Estimates from a network trained on simulations for real and hypothetical materials (not calculations)

With ML-r2SCAN, we obtain for InSc₂IO₈ (Cmmm) a predicted E_g^dir of 2.22 eV.